Compound & Symmetry & Method & Remark & Result \\
\hline
Ag$_{4}$Ir$_{5}$Mg & P4$_{2}$/m & ML-r²SCAN & - & predicted band gap 0.00 eV \\
PbBi$_{2}$Te$_{2}$S$_{2}$ in bilayer form & - & ML-r2SCAN+rVV10 & this method failed a lab check & work of separation 0.291 J/m² \\